Estimates for ideal, clean interfaces

{"compound": "R-3m PdCoO2(01-15) on Pm-3m Fe4N(100)", "method": "ML-predicted r²SCAN+rVV10", "work of interfacial separation [J m-2]": 4.31}
{"compound": "P2₁/c Pt₅Se₄(001)/Fm3̄m Pt(110) junction", "method": "ML-predicted r²SCAN+rVV10", "work of interfacial separation [J m-2]": 2.53}